Surrogate-model predictions

Q: What does surrogate DFT-HSE06 give for the Mg–Te complex (MgHf–TeO) in monoclinic HfO2 (space group P21/c) (remark: shallow levels aren't counted)?
A: The transition level above valence band (+2/0) is 2.19 eV.